Properties predicted by machine learning for materials that may not exist (not simulated directly):

We ran ML-r2SCAN+rVV10 with HSE06 band edges on CuPd(110) on TeO2(101) (paratellurite structure) and found that its electron barrier is 1.72 eV.